Rough figures, taken from calculations and perturbed at random

Within approximate r2SCAN, Br interstitial in the +1 charge state in BAs [F-43m] (zinc-blende) is found to have a long-range migration barrier (in all three dimensions) of 1.14 eV.
Within approximate HSE06, C on N's site next to O on N's site in wurtzite AlN [P63mc] is found to have an energy of the +1/0 transition below the conduction band bottom of 4.33 eV.
Within approximate HSE06, a nearest-neighbor pair of an O vacancy and a vacancy on the O site in Hf0.5Zr0.5O2 in hafnia's polar orthorhombic form, with Hf and Zr in alternate (001) planes is found to have a binding energy (positive if they attract) (v_O(+1) + v_O(+1) → v_O–v_O(+2)) of -0.18 eV.
Within approximate HSE06, one Y atom in place of a host Hf atom and one Y atom in place of a host Hf atom on neighbouring sites in hafnon (HfSiO4) is found to have a thermodynamic charge transition level (-1/-2) from the valence band of 1.28 eV.
Within approximate HSE06, a nearest-neighbor pair of interstitial O and Hf substituting for Zr in monoclinic ZrO2 is found to have a binding energy (positive if they attract) (between neutral defects) of -0.08 eV.
Bi on Si's site next to C on Si's site in Si-I was studied in approximate HSE06, where its charge-conserving binding energy for Bi_Si(+1) + C_Si(0) → Bi_Si–C_Si(+1) equals -0.44 eV.
The S_O-H_i pair in α-quartz SiO2 [P3221] was studied in approximate HSE06, where its binding energy, neutral complex from neutral partners equals -0.31 eV.
Within approximate HSE06, the nearest-neighbour configuration of the C_O substitutional defect and La occupying one Hf site in HfO2 [Pca21] is found to have a transition level below conduction band (-2/-3) of 1.72 eV.
Within approximate HSE06, arsenic on the nitrogen site paired with an extra, interstitial nitrogen atom in wurtzite GaN [P63mc] is found to have a ε(+1/0) referenced to the valence band edge of 1.63 eV.
A complex of a missing N atom and a H atom at an interstitial site in cubic BN was studied in approximate HSE06 (remark: the atom fills the vacancy; v_N–H_i can rearrange into a lower defect), where its +2/+1 level, VBM-referenced equals 3.05 eV.
F substituting for O and the Sc vacancy on neighbouring sites in bixbyite Sc2O3 was studied in approximate HSE06 (remark: the host may rearrange around F_O–v_Sc(+2); the host may rearrange around v_Sc(+1)), where its fixed-charge binding energy (q = +2) equals 0.38 eV.
Within approximate HSE06, the N_Te-V_Zn pair in zinc-blende ZnTe (remark: N_Te–v_Zn can rearrange into a lower defect) is found to have a transition level below conduction band (-2/-3) of 0.64 eV.
As in interstitial configuration carrying total charge -1 in WS2 [P63/mmc] (bulk 2H) was studied in approximate r2SCAN (remark: In r2SCAN a form with the displaced host atom further from the guest, or the host further rearranged, lies up to 0.3 eV below the lowest compact form), where its migration barrier (within the (0 0 1) plane) equals 1.05 eV.
P on C's site next to interstitial H in C [Fd-3m] was studied in approximate HSE06, where its ε(+1/0) − E_V equals 1.86 eV.
An extra H atom between lattice sites as a nearest neighbour of Sr occupying one La site in rhombohedral LaAlO3 [R-3c] was studied in approximate HSE06, where its defect-pair binding energy for Sr_La(-1) + H_i(-1) → Sr_La–H_i(-2) equals 0.03 eV.
The Ga_Al-H_i pair in α-Al2O3 was studied in approximate HSE06 (remark: Ga_Al–H_i(-3) has rearranged away from the named sites; some electrons of Ga_Al–H_i(-3) may be the host's own; some electrons of Ga_Al(-2) may be the host's own), where its binding energy (positive if they attract) (Ga_Al(-2) + H_i(-1) → Ga_Al–H_i(-3)) equals -0.39 eV.